At the ML-r²SCAN level, FLa$_2$O$_5$Sb (P2$_1$/c) (remark: without LO-TO splitting) shows a top optical phonon of 715 cm⁻¹.
According to ML-HSE, Bi$_4$LaO$_{12}$Sc$_3$ (R32) (remark: without LO-TO splitting) has a top optical phonon of 671 cm⁻¹.